Estimated by a model fitted to DFT

Within estimated r2SCAN+rVV10, I-42m V3S(110) on Fm-3m Li3Sb(110) (remark: this method failed a lab check: work of separation) is found to have a work of separation of 1.3 J/m².
LaPb<sub>3</sub> (100)/La<sub>2</sub>O<sub>2</sub>S (0001) was studied in estimated r2SCAN+rVV10 (remark: this method failed a lab check: work of separation), where its work of separation equals 0.9 J/m².
Within estimated r2SCAN+rVV10, Zr (0001) on a Ti-terminated Ti<sub>2</sub>GaC (0001) substrate (remark: this method has passed no lab check, and failed one on pairs that react) is found to have a work of separation of 4.1 J/m².
F-43m ScAuSn(110) on F-43m InSb(100) was studied in estimated r2SCAN+rVV10, where its work of separation equals 1.4 J/m².
BaPd (010)/Rb<sub>2</sub>CaH<sub>4</sub> (001) was studied in estimated r2SCAN+rVV10 (remark: this method failed a lab check: work of separation), where its work of separation equals 0.6 J/m².
Within estimated r2SCAN+rVV10, ZrSe<sub>3</sub> (001)/Ca<sub>3</sub>Ti<sub>2</sub>O<sub>7</sub> (100) is found to have a work of separation of 0.4 J/m².
Within estimated r2SCAN+rVV10, MgSc<sub>2</sub>S<sub>4</sub> (110)/cubic GeTe (110) is found to have a work of separation of 0.5 J/m².
LaRh<sub>2</sub> (111)/ScNi<sub>2</sub> (111) was studied in estimated r2SCAN+rVV10, where its work of separation equals 3.5 J/m².
Within estimated r2SCAN+rVV10, PrHg (100)/Sr<sub>2</sub>Nb<sub>2</sub>O<sub>7</sub> (010) (remark: this method failed a lab check: work of separation) is found to have a work of separation of 1.7 J/m².
Within estimated r2SCAN+rVV10, MgPd (111)/SnS (100) (remark: this method failed a lab check: work of separation) is found to have a work of separation of 1.4 J/m².
Cmcm Pd3Te2(010) on P-6m2 WC(10-11) was studied in estimated r2SCAN+rVV10, where its work of separation equals 3.1 J/m².
P4/mmm MnGa(001) on Pnma SnSe(100) was studied in estimated r2SCAN+rVV10 (remark: this method failed a lab check: work of separation), where its work of separation equals 1.6 J/m².
Within estimated r2SCAN+rVV10, Mo (110)/CuScS<sub>2</sub> (11-20) (remark: this method failed a lab check: work of separation) is found to have a work of separation of 2.3 J/m².
Fd-3m LaRh2(110) on F-43m YPtSb(110) was studied in estimated r2SCAN+rVV10 (remark: this method failed a lab check: work of separation), where its work of separation equals 2.4 J/m².
W<sub>2</sub>B (001)/MgGeP<sub>2</sub> (100) was studied in estimated r2SCAN+rVV10 (remark: this method failed a lab check: work of separation), where its work of separation equals 3.7 J/m².
Within estimated r2SCAN+rVV10, Cu<sub>3</sub>Au (111) on a Ti-terminated CaTiO<sub>3</sub> (010) substrate (remark: this method failed a lab check: a work of adhesion's change between two substrates) is found to have a work of separation of 1 J/m².
CaTi<sub>2</sub>O<sub>4</sub> (010)/NbSe<sub>2</sub> (0001) was studied in estimated r2SCAN+rVV10, where its work of separation equals 1.4 J/m².
Within estimated r2SCAN+rVV10, Ti<sub>6</sub>Ge<sub>5</sub> (010)/Ti<sub>3</sub>SiC<sub>2</sub> (0001) is found to have a work of separation of 4 J/m².
Ti<sub>5</sub>Si<sub>3</sub> (0001)/YOF (0001) was studied in estimated r2SCAN+rVV10 (remark: this method failed a lab check: work of separation), where its work of separation equals 0.8 J/m².
NbSe<sub>2</sub> (0001)/6H SiC (0001)A was studied in estimated r2SCAN+rVV10 (remark: this method failed a lab check: work of separation), where its work of separation equals 1.5 J/m².
Within estimated r2SCAN+rVV10, In (101) on a SrF<sub>2</sub> (111) substrate (remark: this method failed a lab check: a work of adhesion's change between two substrates) is found to have a work of separation of 0.3 J/m².
Ta<sub>2</sub>GaC (0001)/GaGeTe (0001) was studied in estimated r2SCAN+rVV10 (remark: this method failed a lab check: work of separation), where its work of separation equals 1.3 J/m².
Pm-3m ThRh3(100) on Im-3m Na(110) was studied in estimated r2SCAN+rVV10, where its work of separation equals 1.7 J/m².
HfH<sub>2</sub> (101)/Sc<sub>2</sub>C (01-11) was studied in estimated r2SCAN+rVV10, where its work of separation equals 2 J/m².